# Output of a DFT surrogate for real and hypothetical materials (not first-principles results)

At the ML-r2SCAN+rVV10 with HSE06 band edges level, MoSSe monolayer (S side down) in contact with TiSe2 (remark: this method failed a lab check) shows an n-type Schottky barrier height of 1.03 eV. At the ML-r2SCAN+rVV10 with HSE06 band edges level, α-In2Se3 monolayer (octahedral In down) in contact with ZrSiS (remark: this method failed a lab check) shows an n-type Schottky barrier height of -0.18 eV. At the ML-r2SCAN+rVV10 with HSE06 band edges level, WSSe monolayer (Se side down) in contact with Ir(100) (remark: this method failed a lab check) shows an n-type Schottky barrier height of 1.12 eV. According to ML-r2SCAN+rVV10 with HSE06 band edges, WSi2N4 monolayer in contact with Au(100) (remark: this method failed a lab check) has an n-type Schottky barrier height of 1.48 eV. At the ML-r2SCAN+rVV10 with HSE06 band edges level, SnSe monolayer in contact with As(0001) (remark: this method failed a lab check) shows an n-type Schottky barrier height of 1.03 eV. At the ML-r2SCAN+rVV10 with HSE06 band edges level, SnS2 monolayer in contact with NbSe2 (remark: this method failed a lab check) shows an n-type Schottky barrier height of 0.76 eV. According to ML-r2SCAN+rVV10 with HSE06 band edges, SnSe monolayer in contact with TiS2 (remark: this method failed a lab check) has an n-type Schottky barrier height of 1.56 eV. At the ML-r2SCAN+rVV10 with HSE06 band edges level, GaTe monolayer in contact with Rh(100) (remark: this method failed a lab check) shows an n-type Schottky barrier height of 0.90 eV.